Estimated by a model fitted to DFT

crystal & theory & remark & work of separation W_sep [J m-2] \\
\hline
P63/mmc Ti(10-10) on Fddd TiSi2(010) & ML-predicted r2SCAN+rVV10 & - & 4.55 \\
P-4m2 CdZnTe2(100) [zincblende (110)] on F-43m ZnTe(110) & ML-predicted r2SCAN+rVV10 & - & 0.88 \\
Tl(0001) on RuSi(110) (caesium chloride structure) & ML-predicted r2SCAN+rVV10 & this method has passed no lab check, and failed one on pairs that react & 1.44 \\
cubic ThRh3 (100)/tetragonal ZrSiO4 (110) junction & ML-predicted r2SCAN+rVV10 & this method failed a lab check: work of separation & 1.07 \\
cubic LaMg3 (110)/cubic RbI (110) junction & ML-predicted r2SCAN+rVV10 & this method failed a lab check: work of separation & 0.44 \\
rhombohedral Bi4Se3 (0001)/tetragonal SnO (001) junction & ML-predicted r2SCAN+rVV10 & this method failed a lab check: work of separation & 0.33 \\
orthorhombic Y3Ge5 (010)/cubic Al (100) junction & ML-predicted r2SCAN+rVV10 & - & 1.62 \\
Pm-3m Fe4N(111) on P42/mnm IrO2(101) & ML-predicted r2SCAN+rVV10 & - & 4.81 \\
orthorhombic HfSi2 (010)/monoclinic MgV2O6 (001) junction & ML-predicted r2SCAN+rVV10 & this method failed a lab check: work of separation & 2.13 \\
cubic Rh (111)/tetragonal BaWO4 (001) junction & ML-predicted r2SCAN+rVV10 & this method failed a lab check: work of separation & 0.86 \\
monoclinic LuNbO4 (110)/rhombohedral RbTbSe2 (10-14) junction & ML-predicted r2SCAN+rVV10 & - & 0.76 \\
cubic HfB12 (111)/hexagonal BaAgP (0001) junction & ML-predicted r2SCAN+rVV10 & this method failed a lab check: work of separation & 1.32 \\
Pm-3m PrCd(110) on P6/mmm TaB2(10-11) & ML-predicted r2SCAN+rVV10 & - & 2.43 \\
cubic Co (110)/tetragonal Ba3SiO5 (001) junction & ML-predicted r2SCAN+rVV10 & this method failed a lab check: work of separation & 1.32 \\
orthorhombic SrNbO3 (100)/hexagonal PtSn (10-10) junction & ML-predicted r2SCAN+rVV10 & - & 1.65 \\
P42/mnm CrO2(110) on R-3m PdCoO2(01-12) & ML-predicted r2SCAN+rVV10 & - & 1.9 \\
I4/mmm WSi2(001) on Pnnm CaBr2(110) & ML-predicted r2SCAN+rVV10 & this method failed a lab check: work of separation & 0.35 \\
cubic Cr (110)/cubic Lu2O3 (110) junction & ML-predicted r2SCAN+rVV10 & this method failed a lab check: work of separation & 1.66 \\
P4/nmm ZrSiS(001) on I4/mcm CuAl2(110) & ML-predicted r2SCAN+rVV10 & - & 0.73 \\
orthorhombic ZrSi2 (021)/rhombohedral SrSn2As2 (0001) junction & ML-predicted r2SCAN+rVV10 & - & 0.89 \\
hexagonal YB2 (11-20)/orthorhombic Pt2Ge3 (001) junction & ML-predicted r2SCAN+rVV10 & - & 2.78 \\
Fm-3m CaS(100) on Fd-3m C(111) & ML-predicted r2SCAN+rVV10 & - & 0.88 \\
F-43m BAs(111)A on Pbam Pb3O4(110) & ML-predicted r2SCAN+rVV10 & - & 1.69 \\
tetragonal CuAl2 (211)/tetragonal Sn (100) junction & ML-predicted r2SCAN+rVV10 & - & 1.48 \\
hexagonal MoS2 (0001)/orthorhombic SrTa2O6 (100) junction & ML-predicted r2SCAN+rVV10 & - & 0.34 \\
cubic TmIn3 (110)/hexagonal Er (10-11) junction & ML-predicted r2SCAN+rVV10 & - & 2.54 \\
cubic Co2MnSn (100)/orthorhombic PtGe2 (110) junction & ML-predicted r2SCAN+rVV10 & - & 3.37 \\
cubic Co2MnSi (211)/orthorhombic ZrPtGe (001) junction & ML-predicted r2SCAN+rVV10 & - & 3.7 \\
Al(001) on TaN-ended TaN(0001) (ε-TaN structure) & ML-predicted r2SCAN+rVV10 & this method has passed no lab check, and failed one on pairs that react & 2.3 \\
monoclinic CaGa4O7 (20-1)/rhombohedral CaPdF6 (11-20) junction & ML-predicted r2SCAN+rVV10 & - & 0.84 \\
P6/mmm NbAu2(10-10) on Fm-3m Co(111) & ML-predicted r2SCAN+rVV10 & - & 4.66 \\
CuZn (110)/ZrN (110) (rock salt structure) & ML-predicted r2SCAN+rVV10 & this method has passed no lab check, and failed one on pairs that react & 2.59 \\